# Learned estimates of DFT results for real and hypothetical materials

Within ML-r2SCAN+rVV10 with HSE06 band edges, a Ti(0001) coating on PbWO₄(101) (scheelite type) is found to have an Ec − EF at the interface of 1.21 eV.
Within ML-DFT-r2SCAN, Co₂Sc₉B₄C₂ (space group C2/m) is found to have an E_f of -0.44 eV per atom.
Antisite Sn on the Cs sublattice in cesium cadmium tin oxide (Cs₂CdSnO₄) (space group I-4) was studied in ML-r2SCAN with HSE06 band edges (remark: further charges may be stable), where its (+1/0) level relative to the valence band maximum equals 2.82 eV.
Within ML-DFT-HSE06, the (01-1) surface of SnSi15 (space group P-1) (from the bulk band edges) is found to have an ionization potential (IP) of 5.03 eV.
Within ML-DFT-r2SCAN, magnesium vanadium nitride (Mg₂VN₃) (space group Cmc2₁) is found to have an εs of 11.6.
Within ML-DD-RSH-CAM, a substitutional C impurity at the S site in cesium bismuth copper sulfide (Cs₃Bi₂CuS₅) (space group R3m) (remark: further charges may be stable) is found to have a (0/-1) level relative to the valence band maximum of 1.46 eV.
Within ML-DFT-r2SCAN, a-Co₅₈Zr₁₅Si₁₂B₁₅ (remark: a learned potential made the glass; the modulus is about 15% above a fully relaxed glass's) is found to have an E of 167 GPa.
calcium titanium telluride (CaTi₄Te₈) (space group R-3m) was studied in ML-r2SCAN+rVV10, where its bare plasma frequency ωpl equals 1.93 eV.
Sn₂Br₃Cl (space group C2/m) was studied in ML-r2SCAN+rVV10, where its estimated bandgap equals 2.43 eV.
InAs0.9375Sb0.0625/AlAs0.375Sb0.625 on InP(001) was studied in ML-HSE06 + spin-orbit coupling (remark: this method failed a lab check), where its valence band offset ΔEv (positive if lower in AlAs₀.₃₇₅Sb₀.₆₂₅) equals 0.11 eV.
the Rb-Cd compound RbCd₁₃ (space group Fm-3c) was studied in ML-DFT-r2SCAN, where its shear modulus μ equals 28.8 GPa.
Within ML-HSE06 + spin-orbit coupling, the Si/Zn₀.₉₃₇₅Mg₀.₀₆₂₅S heterojunction on a (110) Si substrate (remark: this method failed a lab check) is found to have a conduction band offset ΔEc (positive if lower in Si) of 0.26 eV.
The (Ga_Nb + Nb_Ga) defect complex in gallium niobium oxide (Ga₂Nb₇O₆) (space group C2/m) (charge: 0) was studied in ML-DFT-r2SCAN, where its defect formation energy E_form of a closely spaced antisite pair equals 3.46 eV.
TiWSn4 (space group F222) was studied in ML-DFT-r2SCAN, where its bulk modulus B equals 109 GPa.
Within ML-r2SCAN+U, FeTiSn(CO4)3 (space group R3c) is found to have an E_f of -1.90 eV per atom.
Pb₄NiCoZr₃Lu (space group P4/mmm) was studied in ML-DFT-r2SCAN, where its shear modulus μ equals 48.2 GPa.